Estimated by a model fitted to DFT

Crystal; Functional; Remark; Ideal work of separation [J/m^2]
VTc (111) [Pm-3m] grown on Zr3GeO8 (001) [I-42m]; ML-predicted r²SCAN+rVV10; this method failed a lab check: work of separation; 2.52